Machine-learning estimates, not calculations

w-aluminum nitride, phosphorus-hydrogen pair (P_N–H_i) by ML-estimated HSE06 → binding energy for Fermi level at the conduction band minimum (positive = bound) 0.25 eV
θ-alumina, arsenic-zinc pair (As_O–Zn_Al) by ML-HSE06 → binding energy for neutral defects (positive = bound) 2.52 eV
wurtzite gallium nitride (space group P6_3mc, hexagonal), chlorine-nitrogen pair (Cl_i–N_i) by ML-estimated HSE06 → binding energy for Fermi level at the conduction band minimum (positive = bound) 0.48 eV
β-Ga2O3 (space group C2/m), C on Ga's site next to Hf on Ga's site by ML-estimated HSE06 → binding energy for (C_Ga-Hf_Ga)[0] from C_Ga[+] + Hf_Ga[+] + 2 e⁻ (positive = bound) 0.39 eV
wurtzite zinc oxide (space group P6_3mc, hexagonal), lanthanum-phosphorus pair (La_Zn–P_Zn) by estimated HSE06 → binding energy for (La_Zn-P_Zn)[4+] from La_Zn[+] + P_Zn[3+] (positive = bound) -1.12 eV
zinc-blende InP (space group F-43m), Mn on In's site next to S on P's site by ML-estimated HSE06 → binding energy for (Mn_In-S_P)[0] from Mn_In[-] + S_P[+] (positive = bound) 0.61 eV
zincblende gallium arsenide, copper-scandium pair (Cu_Ga–Sc_Ga) by ML-estimated HSE06 → binding energy for neutral defects (positive = bound) 0.05 eV
diamond cubic silicon (space group Fd-3m, cubic), carbon-manganese pair (C_i–Mn_i) by ML-predicted HSE06 → binding energy for neutral defects (positive = bound) 2.25 eV
m-zirconia, silver-nitrogen pair (Ag_Zr–N_i) by ML-HSE06 → binding energy for Fermi level at the host's own trapped hole's level (positive = bound) 1.02 eV
4H-silicon carbide, vacancy-copper pair (V_C–Cu_i) by ML-estimated HSE06 → binding energy for (V_C-Cu_i)[+] from V_C[0] + Cu_i[+] (positive = bound) 2.08 eV
cubic yttrium oxide (space group Ia-3, cubic), boron-germanium pair (B_Y–Ge_Y) by estimated HSE06 → binding energy for (B_Y-Ge_Y)[2-] from B_Y[-] + Ge_Y[-] (positive = bound) 0.86 eV
zincblende Si0.5Ge0.5, beryllium-vacancy pair (Be_Ge–V_Ge), ordered alloy structure by surrogate HSE06 → binding energy for Fermi level at the valence band maximum (positive = bound) 0.87 eV
m-hafnium oxide, potassium-sodium pair (K_Hf–Na_i) by surrogate HSE06 → binding energy for (K_Hf-Na_i)[2-] from K_Hf[3-] + Na_i[+] (positive = bound) 1.05 eV
ordered Hf0.5Zr0.5O2 (space group Pc, monoclinic), silver-carbon pair (Ag_Zr–C_Hf), ordered alloy structure by estimated HSE06 → binding energy for (Ag_Zr-C_Hf)[-] from Ag_Zr[-] + C_Hf[0] (positive = bound) 1.25 eV
h-boron nitride (space group P6_3/mmc, hexagonal), carbon-phosphorus pair (C_N–P_N) by ML-estimated HSE06 → binding energy for Fermi level at the valence band maximum (positive = bound) 1.14 eV
cubic calcium fluoride, oxygen-copper pair (O_F–Cu_i) by ML-predicted HSE06 → binding energy for (O_F-Cu_i)[2+] from O_F[0] + Cu_i[2+] (positive = bound) 0.68 eV